Ni/As site exchange in Ni2As2O7 (No. 14) (charge: 0) was studied in ML-r²SCAN+U, where its ΔE for site exchange of a nearby atom pair equals 3.64 eV.
Co/La site exchange in Sn3Ni12Co3MgLa12 (No. 1) (charge: 0) was studied in ML-r²SCAN, where its ΔE for site exchange of a nearby atom pair equals 2.24 eV.
Si/N site exchange in Si3O3N2 (No. 36) (charge: 0) was studied in ML-r²SCAN, where its ΔE for site exchange of a nearby atom pair equals 9.26 eV.
Within ML-r²SCAN, In/Sr site exchange in InIrSr (No. 189) (charge: 0) is found to have a ΔE for site exchange of a nearby atom pair of 1.50 eV.
Within ML-r²SCAN+rVV10, Mn/Te site exchange in Mn8Te9 (No. 166) (charge: 0) is found to have a ΔE for site exchange of a nearby atom pair of 3.22 eV.
Within ML-r²SCAN, Sn/Si site exchange in ordered TiSn0.75Si0.25 (No. 11) (charge: 0) is found to have a ΔE for site exchange of a nearby atom pair of 0.11 eV.
Y and Pd on each other's sites in YSc5Pd6 (Cmmm) (charge: 0) was studied in ML-r²SCAN, where its ΔE for site exchange of a nearby atom pair equals 1.91 eV.
Within ML-r²SCAN, Co/Mo site exchange in CoMoGe (No. 62) (charge: 0) is found to have a ΔE for site exchange of a nearby atom pair of 1.59 eV.
Ag/Au site exchange in Au2Ag2Sr (No. 139) (charge: 0) was studied in ML-r²SCAN, where its ΔE for site exchange of a nearby atom pair equals 0.07 eV.
Al/B site exchange in Al2Ru2LaB (No. 123) (charge: 0) was studied in ML-r²SCAN, where its ΔE for site exchange of a nearby atom pair equals 2.73 eV.
Within ML-r²SCAN, Ag and Mn on each other's sites in Ti3Mn2Ag (P4/mmm) (charge: 0) is found to have a ΔE for site exchange of a nearby atom pair of 0.20 eV.
Within ML-r²SCAN+U, U/Li site exchange in USrLi2F8 (No. 84) (charge: 0) is found to have a ΔE for site exchange of a nearby atom pair of 2.91 eV.
Within ML-r²SCAN, As/Sc site exchange in ordered ScAs0.875P0.125 (No. 216) (charge: 0) is found to have a ΔE for site exchange of a nearby atom pair of 5.30 eV.
Within ML-r²SCAN, Al/Rh site exchange in Rh4AlTe8 (No. 216) (charge: 0) is found to have a ΔE for site exchange of a nearby atom pair of 1.28 eV.
Within ML-r²SCAN, Ag/Rh site exchange in Cr4RhAgO14 (No. 79) (charge: 0) is found to have a ΔE for site exchange of a nearby atom pair of 1.20 eV.
Within ML-r²SCAN, Ta/P site exchange in TaPO5 (No. 62) (charge: 0) is found to have a ΔE for site exchange of a nearby atom pair of 2.76 eV.
Within ML-r²SCAN, Al/Mn site exchange in Al45Mn7 (No. 12) (charge: 0) is found to have a ΔE for site exchange of a nearby atom pair of 0.94 eV.
Cu and Ge on each other's sites in Cu2GeS3 (Cmc21) (charge: 0) was studied in ML-r²SCAN, where its ΔE for site exchange of a nearby atom pair equals 1.89 eV.
Mg/Sn site exchange in chalcopyrite SnMgP2 (charge: 0) was studied in ML-r²SCAN, where its ΔE for site exchange of a nearby atom pair equals 1.18 eV.
Fe/Rb site exchange in orthorhombic FeRbO2 (charge: 0) was studied in ML-r²SCAN, where its ΔE for site exchange of a nearby atom pair equals 4.15 eV.
Within ML-r²SCAN, Co/P site exchange in Co3P (No. 82) (charge: 0) is found to have a ΔE for site exchange of a nearby atom pair of 2.03 eV.
Pt/Ca site exchange in PtMgCa2O6 (No. 14) (charge: 0) was studied in ML-r²SCAN, where its ΔE for site exchange of a nearby atom pair equals 3.49 eV.
Sb and Sr on each other's sites in Sr5Sb4O15 (P-3c1) (charge: 0) was studied in ML-r²SCAN, where its ΔE for site exchange of a nearby atom pair equals 4.03 eV.
Within ML-r²SCAN, As/Cu site exchange in CuAsSe (No. 62) (charge: 0) is found to have a ΔE for site exchange of a nearby atom pair of 1.64 eV.